Compound, Symmetry, Case, Functional, Ionization potential [eV]
Ta2O5, No. 59, (021) slab, ML-r2SCAN, 7.1
CdNb8O21, No. 13, (100) slab, ML-r2SCAN, 7.4